Predictions of a model fitted to DFT for possibly hypothetical materials

With ML-r²SCAN+rVV10, we obtain for TiOHCl (R3m) an estimated band gap of 2.1 eV.
With ML-r²SCAN+rVV10, we obtain for C12H16OSe2 (P-1) an estimated band gap of 2.6 eV.
Calculations on amorphous SiO2/HfO2 with a mixed-oxide dipole layer (75% Tm, 25% Rb) with ML-r²SCAN (remark: a learned potential made the glass; this method failed a lab check; the HfO2 is largely crystalline) yield a ΔVt of -0.70 V.
Calculations on Cu5Pt (C2/m) with ML-r²SCAN yield a compression modulus of 181 GPa.
With ML-RPBE, we obtain for the (0001) surface of La2Pt6P3 (P-62m) a nitrogen adsorption energy calculated with the RPBE functional of 0.2 eV.
Calculations on a (01-12) slab of PtY2Se (R-3m) with an ML model of the study of adsorption in HSE06 (starting from r²SCAN's structures) yield a HSE06 adsorption energy of H of -0.7 eV.
Calculations on SnIn2BiSe4 (I4/m) with ML-HSE yield an estimated band gap of 0.0 eV.
Calculations on Rb migration by the vacancy mechanism in KRbSe (P4/nmm) (charge: 1, path: the easiest) with ML-HSE06 on a learned potential's paths yield a barrier height for migration of 0.4 eV.
With ML-r²SCAN+rVV10, we obtain for Ni12VSb3 (P4/mmm) an estimated band gap of 0.0 eV.
With ML-r²SCAN+rVV10, we obtain for 2L-Hg(OH)2(H2O) (remark: this method failed a lab check) an ideal work of separation of 0.55 J m⁻².
With ML-r²SCAN+U, we obtain for MoNi7O16 (P-1) an estimated band gap of 0.4 eV.
With ML-r²SCAN, we obtain for Sc11Se3S7 (P21/m) a Drude plasma frequency of 2.3 eV.
With ML-HSE, we obtain for Vac_O^0 in MoCr3O6 (R3) (O-rich regime) a ΔE_f of 5.4 eV.
With ML-r²SCAN+rVV10, we obtain for 1L-PtSe2 on a cobalt disilicide (111) electrode an unrelaxed work of separation W_sep of 0.7 J m⁻².
With ML-r²SCAN+D3, we obtain for Se47Ge23Te14Si12Sb4 glass (remark: a learned potential made the glass) an estimated bandgap without tail states of 1.5 eV.
Calculations on the dysprosium dihydride (111)/lanthanum oxysulfide (0001) interface with ML-r²SCAN+rVV10 (remark: this method failed a lab check) yield a work of separation W_sep of 1.1 J m⁻².